## AuHfNbZn2 (space group P42/mnm)
ML-r²SCAN results
ρ·λ: 19 ×10⁻¹⁶ Ω m²

## YMgAu5Ag2 (space group P4/mmm, tetragonal)
ML-r²SCAN results
ρ·λ: 13 ×10⁻¹⁶ Ω m²

## Ba3Zn4Sn2 (space group C2/m, monoclinic)
ML-r²SCAN results
ρ·λ: 39 ×10⁻¹⁶ Ω m²

## Ca2NiPt2 (space group Immm)
ML-r²SCAN results
ρ·λ: 21 ×10⁻¹⁶ Ω m²

## MgV4Ge2 (space group R-3m, rhombohedral)
ML-r²SCAN results
ρ·λ: 24 ×10⁻¹⁶ Ω m²

## Ca2MgNiAl6 (space group P-3m1, trigonal)
ML-r²SCAN results
ρ·λ: 18 ×10⁻¹⁶ Ω m²

## Ti4C2SbGa (space group P-6m2, hexagonal)
ML-r²SCAN results
ρ·λ: 15 ×10⁻¹⁶ Ω m²

## ScCu4Ga2 (space group R-3m, rhombohedral)
ML-r²SCAN results
ρ·λ: 10 ×10⁻¹⁶ Ω m²

## La2RhCuP2 (space group P-6m2, hexagonal)
ML-r²SCAN results
ρ·λ: 31 ×10⁻¹⁶ Ω m²

## Mg5Sn4 (space group P63/mcm, hexagonal)
ML-r²SCAN results
ρ·λ: 18 ×10⁻¹⁶ Ω m²

## CaPt6CuBe2 (space group P6/mmm)
ML-r²SCAN results
ρ·λ: 13 ×10⁻¹⁶ Ω m²

## Hf2PtCu2AuZn2 (space group P-4m2, tetragonal)
ML-r²SCAN results
ρ·λ: 13 ×10⁻¹⁶ Ω m²